glassy Se$_{0.68}$Sb$_{0.15}$Ge$_{0.13}$As$_{0.04}$ by ML-r²SCAN+D3 (remark: a learned potential made the glass) => estimated electronic gap not counting tail states 1.61 eV
Si0.09375Ge0.90625/Al0.25In0.75As on GaAs(001) by ML-HSE06+SOC (remark: this method failed a lab check) => band offset CBM(Al$_{0.25}$In$_{0.75}$As) − CBM(Si$_{0.09375}$Ge$_{0.90625}$) -0.21 eV
LiSr$_2$PTe (10$\bar{1}$2) surface (#194) by ML-r²SCAN+rVV10 => surface energy 0.80 J/m²
amorphous Ge16Se56S28 by an ML model of a learned potential => density 3.42 g/cm³
Bi-II, dilute Y impurity by ML-r²SCAN+rVV10 => E$_{sol}$ relative to the pure solute element -1.32 eV
Sr$_8$SbP$_3$Cl$_4$ (#166) by ML-r²SCAN+rVV10 => hole eff. mass 2.03 m0
monolayer GaS on VN(100) by ML-r²SCAN+rVV10 => work of separation without relaxation 0.49 J/m²
GaN covered by amorphous Ga$_{0.9}$Sr$_{0.1}$Se$_{1.45}$ by ML-r²SCAN with hybrid band edges (remark: a learned potential made the glass; this method failed a lab check) => conduction band offset (barrier for electrons) 0.94 eV
CsRbCdCl4 (I4mm) by ML-r²SCAN+rVV10 => hole eff. mass 1.87 m0
La$_6$AgAl (#139) by ML-r2SCAN => bulk modulus 33.3 GPa
HfNi2Ga on O-terminated diamond(111) by ML-r²SCAN with HSE06 band edges (remark: this method failed a lab check) => n-type SBH 3.81 eV
CrTa$_2$SeS$_5$ (#8) by ML-r²SCAN+rVV10 => estimated E$_{gap}$ 0.00 eV